Surrogate-model predictions

{"formula": "C2/m Pt3Si(11-1) on I4/mmm Sr4As2O(001)", "xc": "surrogate r²SCAN+rVV10", "remark": "this method failed a lab check: work of separation", "work of separation [J/m²]": 1.92}